Values estimated by a neural network for real and hypothetical materials (not calculations)

ML-r2SCAN+U run on calcium manganese titanium oxide Ca2MnTiO6 in P21/m, No. 11, T = 300 K finished: volumetric heat capacity at constant volume = 2.96 MJ/(m³ K)
ML-DFT (r2SCAN) run on tetragonal barium magnesium disilicate, T = 300 K finished: volumetric heat capacity at constant volume = 1.93 MJ/(m³ K)
ML-DFT (r2SCAN) run on bismuth rhodium oxide BiRhO3 in R3c, No. 161, T = 300 K finished: volumetric heat capacity at constant volume = 2.68 MJ/(m³ K)
ML-DFT (r2SCAN) run on antiperovskite lithium oxychloride, T = 300 K finished: volumetric heat capacity at constant volume = 2.94 MJ/(m³ K)
ML-DFT (r2SCAN) run on Li2HgGeTe4 in I-42m, No. 121, T = 300 K finished: volumetric heat capacity at constant volume = 1.24 MJ/(m³ K)
ML-DFT (r2SCAN) run on Sc3CuO2S3 in Pnma, No. 62, T = 300 K finished: volumetric heat capacity at constant volume = 2.27 MJ/(m³ K)
ML-r2SCAN+rVV10 run on Zn3TaAs3O in P3c1, No. 158, T = 300 K finished: volumetric heat capacity at constant volume = 2.01 MJ/(m³ K)
ML-DFT (r2SCAN) run on Y2HfSnW2O12 in P2, No. 3, T = 300 K finished: volumetric heat capacity at constant volume = 2.47 MJ/(m³ K)
ML-DFT (r2SCAN) run on scandium gallium tin oxide Sc3GaSn3O12 in Ama2, No. 40, T = 300 K finished: volumetric heat capacity at constant volume = 2.68 MJ/(m³ K)
ML-r2SCAN+U run on gallium vanadium oxide GaV3O8 in Cm, No. 8, T = 300 K finished: volumetric heat capacity at constant volume = 2.63 MJ/(m³ K)
ML-DFT (r2SCAN) run on lithium strontium phosphate in P63, No. 173, T = 300 K finished: volumetric heat capacity at constant volume = 2.24 MJ/(m³ K)
ML-DFT (r2SCAN) run on C28H29NO5 in P1, No. 1, T = 300 K finished: volumetric heat capacity at constant volume = 1.74 MJ/(m³ K)
ML-r2SCAN+rVV10 run on cadmium zinc selenide CdZn3Se4 in P63/mmc, No. 194, T = 300 K finished: volumetric heat capacity at constant volume = 1.68 MJ/(m³ K)
ML-r2SCAN+rVV10 run on lithium magnesium gallium selenide LiMg2GaSe4 in I-42m, No. 121, T = 300 K finished: volumetric heat capacity at constant volume = 1.55 MJ/(m³ K)
ML-DFT (r2SCAN) run on CaV8P2O22 in P-1, at 300 K finished: volumetric heat capacity at constant volume = 2.51 MJ/(m³ K)
ML-DFT (r2SCAN) run on Sr3Li6WN2O14 in I41/a, No. 88, T = 300 K finished: volumetric heat capacity at constant volume = 2.65 MJ/(m³ K)
ML-DFT (r2SCAN) run on Os2ZnSiSeS3 in P-1, No. 2, T = 300 K finished: volumetric heat capacity at constant volume = 2.13 MJ/(m³ K)
ML-DFT (r2SCAN) run on Sr6Zr2Be3Si2O17 in P-1, No. 2, T = 300 K finished: volumetric heat capacity at constant volume = 2.41 MJ/(m³ K)
ML-DFT (r2SCAN) run on yttrium indium nitride Y2In3N5 in P2/m, No. 10, T = 300 K finished: volumetric heat capacity at constant volume = 2.33 MJ/(m³ K)
ML-DFT (r2SCAN) run on CaGeSO6 in P312, No. 149, T = 300 K finished: volumetric heat capacity at constant volume = 2.45 MJ/(m³ K)
ML-DFT (r2SCAN) run on cesium magnesium zinc fluoride Cs2MgZnF6 in R-3m, No. 166, T = 300 K finished: volumetric heat capacity at constant volume = 2.31 MJ/(m³ K)
ML-r2SCAN+rVV10 run on barium gold indium sulfide BaAuInS3 in Cmcm, No. 63, T = 300 K finished: volumetric heat capacity at constant volume = 1.62 MJ/(m³ K)
ML-DFT (r2SCAN) run on AcVOSe2 in C2/m, No. 12, T = 300 K finished: volumetric heat capacity at constant volume = 1.88 MJ/(m³ K)
ML-DFT (r2SCAN) run on sodium indium iridium sulfide Na2InIrS4 in Cmme, No. 67, T = 300 K finished: volumetric heat capacity at constant volume = 1.94 MJ/(m³ K)